PdAg3Fe2Zn12(110) (Cccm) was studied in ML-r²SCAN, where its adsorption energy of S by r2SCAN equals -1.47 eV.
Within ML-r2SCAN+rVV10, PbLa5Te4 (I4/m) is found to have a formation energy of -1.69 eV/atom.
Within ML-r²SCAN, Sn3Au3Se8 (I4/mmm) is found to have a predicted band gap of 0.00 eV.
amorphous silicon boron strontium oxide (B/(Si+B+Sr) = 0.23, Sr/(Si+B+Sr) = 0.08) was studied in ML-r2SCAN+rVV10 (remark: a learned potential made the glass), where its Young's modulus equals 52.5 GPa.
Within ML-r²SCAN, a film of largely disordered Nb3Be on HfO2, with 7 interfacial O atoms per nm² (remark: a learned potential made the glass) is found to have a unrelaxed work of separation of 2.94 J/m².
RuRa3O6(010) (I222) was studied in ML-r²SCAN, where its ionization potential equals 3.28 eV.
a film of crystalline IrMo on Al2O3 was studied in ML-r²SCAN (remark: a learned potential made the glass; this method failed a lab check), where its effective work function equals 4.77 eV.
SSn2 (I4/mmm) was studied in ML-r2SCAN, quasi-harmonic to first order, where its mean linear thermal expansion at 300 K by r2SCAN equals 22.5 10⁻⁶/K.
TaCuLiKS4 (Ama2) was studied in ML-r²SCAN, where its electronic permittivity by r2SCAN equals 4.08.
Within ML-r2SCAN+rVV10, La2O2Te(103) on top of ilmenite-type CaSnO3(10-14) (remark: this method failed a lab check) is found to have a work of separation of 1.30 J/m².
Within ML-r²SCAN, Mo6NaS8 (R-3) is found to have a predicted band gap of 0.00 eV.
Al3Ti2SrSb3O15 (Cmc21) was studied in ML-HSE06, where its electronic permittivity equals 3.81.
Within ML-PBEsol, Sn2Cr3 (R-3m) is found to have a resistivity at 300 K of 114 μΩ cm.
Within ML-r2SCAN with hybrid band edges, a film of Si0.9Zn0.1O1.9 on SiGe3 (remark: a learned potential made the glass; this method failed a lab check) is found to have an electron barrier of 3.43 eV.
Within ML-r2SCAN+rVV10, monolayer Bi2Te3 on ZrSiTe is found to have a unrelaxed work of separation of 0.27 J/m².
An isolated La solute atom in Sr (P63/mmc) was studied in ML-r2SCAN+rVV10, where its heat of solution from its element equals 0.61 eV.
Within ML-r2SCAN+rVV10, bilayer TaFeTe4 (remark: this method failed a lab check) is found to have a work of separation of 0.360 J/m².
Within ML-r2SCAN+U, a neutral chromium vacancy defect in MoCrYO6 (P-31c) (Cr-rich) is found to have a formation energy of 7.84 eV.
pyrochlore Nb2Cd2O7 was studied in ML-r2SCAN+rVV10, where its predicted band gap equals 2.39 eV.
Within ML-r2SCAN+rVV10 with HSE06 band edges, Ni(001) deposited on corundum-type In2O3(0001) is found to have an electron barrier of -0.40 eV.
Within ML-r2SCAN+rVV10, amorphous B55La31Al14 oxide (remark: a learned potential made the glass) is found to have a Young's modulus of 70 GPa.
β-AlxIn1−xGaO3 (x = 0.75)/β-AlxIn1−xGaO3 (x = 0.5) grown on β-Al0.25Ga1.75O3(001) was studied in an ML model of a dielectric-dependent hybrid + spin-orbit coupling (remark: this method failed a lab check), where its hole barrier from the first layer into the second equals -0.28 eV.
CaBi2ZrS6 (R-3m) was studied in ML-r²SCAN, where its electron effective mass equals 0.78 m_e.
Within ML-r2SCAN+rVV10 with HSE06 band edges, neodymium incorporated on the zinc sublattice in ZnMgSe2 (R3m) (remark: further charges may be stable; 4f levels left out) is found to have a transition level above valence band (+1/0) of 2.72 eV.